Machine-learning estimates, not calculations

I4/m Ga2Te5(100) on R-3m Ba2NF(01-12) | ML-predicted r2SCAN+rVV10 | work of separation 0.6 J/m²
barium zinc oxysulfide (010) (Cmcm) covered by aluminum diboride (0001) (P6/mmm) | ML-predicted r2SCAN+rVV10 (remark: this method failed a lab check: work of separation) | work of separation 0.6 J/m²
FeAl6 (111) (Cmcm) covered by copper monotelluride (001) (Pmmn) | ML-predicted r2SCAN+rVV10 | work of separation 0.5 J/m²
Fm-3m Ir(110) on F-43m ZnSe(110) | ML-predicted r2SCAN+rVV10 (remark: this method failed a lab check: work of separation) | work of separation 2.6 J/m²